Rough figures, taken from calculations and perturbed at random

approximate HSE06 predicts that C on Si's site next to Sn on Si's site in α-quartz SiO2 (P3221) (remark: the host may rearrange around C_Si–Sn_Si(-2)) has a binding energy (positive if they attract) (C_Si(0) + Sn_Si(-1) + e⁻ → C_Si–Sn_Si(-2)) of 2.7 eV.
approximate HSE06 gives a complex of substitutional fluorine on the oxygen site and substitutional fluorine on the oxygen site in monoclinic ZrO2 (P21/c) a binding energy (positive if they attract) (F_O(0) + F_O(0) → F_O–F_O(0)) of 0.13 eV.
approximate HSE06 gives a complex of substitutional magnesium on the hafnium site and substitutional scandium on the hafnium site in monoclinic HfO2 (P21/c) a binding energy (positive if they attract) (Mg_Hf(-2) + Sc_Hf(-1) → Mg_Hf–Sc_Hf(-3)) of -0.29 eV.
approximate HSE06 gives a complex of substitutional magnesium on the silicon site and substitutional nitrogen on the carbon site in 4H-SiC (P63mc) a binding energy (positive if they attract) (Fermi level at the conduction band's bottom) of 1.88 eV.